However they are worded, all statements below give machine-learned estimates of the named method's results, not calculations or measurements. Some random noise has been added.

Evaluating the cumulative binding energy for a vacancy decorated with one Ge and three In on adjacent substitutional sites in Si (remark: all defects neutral) with ML-predicted HSE06 gives 5.5 eV.
The table lists the ML-predicted HSE06 trap binding energy (last interstitial only, all species neutral, positive if trapped) for Cu at an interstitial site held at a cluster of three Be substituted next to a vacancy in germanium as 2.26 eV.
When a single Ca atom replacing Si as a nearest neighbour of one H atom in an interstitial position in SiGe is treated with ML-predicted HSE06, the binding energy (drop in energy from two distant neutral defects to one neutral pair) is about 2.0 eV.
The ML-predicted HSE06 result for the binding energy (drop in energy from two distant neutral defects to one neutral pair) of substitutional Re on the Si site next to Hf at an interstitial site in silicon is 2.07 eV.
Applied to an extra Na atom between lattice sites in the first coordination shell of Co occupying one Si site in silicon, ML-predicted HSE06 gives the defect binding energy (pair and separate parts all uncharged, positive means bound) as 1.66 eV.
Result for the first-neighbour pair formed by Pd substituting for Ge and the Na_Ge substitutional defect in germanium, ML-predicted HSE06 level, defect binding energy (pair and separate parts all uncharged, positive means bound): about 1.4 eV.
Note on Cu substituting for Si in the first coordination shell of Ta at an interstitial site in Si: pair dissociation energy (energy needed to split the neutral pair into isolated neutral defects) with ML-predicted HSE06 is 2.5 eV.
Entry for the defect in germanium made by adding an extra Pt atom between lattice sites to a vacancy decorated with three Al on adjacent substitutional sites: ML-predicted HSE06 trap binding energy (last interstitial only, all species neutral, positive if trapped) = 4.4 eV.
According to ML-predicted HSE06, the neutral complex binding energy for the nearest-neighbour pair of B occupying one Ge site and the Ca-on-Si substitution in SiGe equals 1.0 eV.
At the ML-predicted HSE06 level, the pair binding energy (neutral charge states, negative if unbound) for the first-neighbour pair formed by a single W interstitial and the B_i defect in Ge (Fd-3m) is 2.1 eV.
ML-predicted HSE06 predicts the complex binding energy (sum of the two neutral formation energies minus that of the neutral pair) for interstitial N paired with one Cr atom in an interstitial position at nearest-neighbour distance in Si to be 1.8 eV.
